Predictions of a model fitted to DFT for possibly hypothetical materials (not simulated directly).

When La2MgSiN4 (P21/m) is calculated with ML-r2SCAN+rVV10, the shear modulus is 65 GPa. When tetragonal Sr4NiO5 (P4/nmm, no. 129) is calculated with ML-r2SCAN (remark: without LO-TO splitting), the highest zone-center phonon is 529 cm⁻¹. When the (131) surface of Ca2GaGe (Amm2) is calculated with ML-r2SCAN, the work function is 3.4 eV. When a Li (110) coating on V-terminated SrVO3 (001) (cubic perovskite type) is calculated with ML-r2SCAN+rVV10 (remark: this method failed a lab check), the work of separation is 2.6 J/m².